SrGa2Po4 (I422, No. 97); ML-HSE06; estimated band-gap energy: 0.28 eV
KNa2TiF6 (P21/c); ML-HSE06; estimated band-gap energy: 3.35 eV
TiSn4O10 (P2/c); ML-DD-r2SCANH with spin-orbit coupling; estimated band-gap energy: 4.67 eV
HfSn2O6 (P42/mnm); an ML model of an optimally tuned hybrid with spin-orbit coupling; estimated band-gap energy: 4.73 eV
K2BeGeS4 (P21, No. 4); ML-DD-r2SCANH with spin-orbit coupling; estimated band-gap energy: 4.83 eV
Ca8HfSn7O24 (I4/m, No. 87); ML-HSE06; estimated band-gap energy: 4.52 eV
Ba3Sr9Zn4P8 (Pbcm, No. 57); ML-HSE06; estimated band-gap energy: 0.13 eV
Ti2WC2N (P63/mmc); ML-HSE06; estimated band-gap energy: 0.00 eV
Ag2ScO4 (P-1, No. 2); ML-HSE06; estimated band-gap energy: 1.24 eV
NaLi2NbSi4O12 (C2, No. 5); ML-HSE06; estimated band-gap energy: 5.64 eV
ordered GeSe0.25S0.75 (P-1, No. 2); ML-evGW0; estimated band-gap energy: 1.85 eV
AgPbNpO5 (C2/c); ML-HSE06; estimated band-gap energy: 2.58 eV
Cu2Au5Zn5 (C2/m, No. 12); ML-HSE06+D3; estimated band-gap energy: 0.00 eV
Na4UO5 (I4/m); an ML model of an optimally tuned hybrid with spin-orbit coupling; estimated band-gap energy: 5.20 eV
TaNbCu6S8 (P63/mmc, No. 194); ML-DD-r2SCANH with spin-orbit coupling; estimated band-gap energy: 2.63 eV
MnTlPIrO6 (P2/c, No. 13); ML-HSE06; estimated band-gap energy: 1.68 eV
CuCdSe2 (P-4m2); ML-HSEsol; estimated band-gap energy: 0.00 eV
Cs4Na2GePt2O9 (P21/m, No. 11); ML-HSE06; estimated band-gap energy: 2.49 eV
InGa2AlS4 (P3m1, No. 156); ML-HSE06; estimated band-gap energy: 2.11 eV
Rb2BaSiO4 (Cmce); ML-HSE06; estimated band-gap energy: 5.24 eV
Pt3Hf4SnSe16 (C2221); ML-G0W0 with spin-orbit coupling; estimated band-gap energy: 1.05 eV
Gd2Te2O7 (Fd-3m, No. 227); ML-HSE06; estimated band-gap energy: 1.78 eV
Sc2RuC2 (P4/mbm, No. 127); ML-HSE06; estimated band-gap energy: 0.00 eV
NiHfTeO6 (P-31c, No. 163); ML-HSE06; estimated band-gap energy: 4.30 eV
Sr(OH)F (Pmn21, No. 31); ML-HSE06; estimated band-gap energy: 6.43 eV
K2RbSc3Pd6O12 (R-3m, No. 166); ML-HSE06; estimated band-gap energy: 2.12 eV
ordered BaSe0.5S0.5 (P-4m2, No. 115); ML-G0W0 with spin-orbit coupling; estimated band-gap energy: 3.65 eV
K6PdSi2 (R-3m, No. 166); ML-HSE06; estimated band-gap energy: 0.00 eV
Rb3GdNb2O8 (P-3m1, No. 164); ML-HSE06; estimated band-gap energy: 5.85 eV
VSc3O4 (P-6m2, No. 187); ML-HSE06; estimated band-gap energy: 0.07 eV
MgAuInS2 (P4mm, No. 99); ML-HSE06; estimated band-gap energy: 0.87 eV
LiBe4P3 (R-3m); ML-HSE06; estimated band-gap energy: 1.26 eV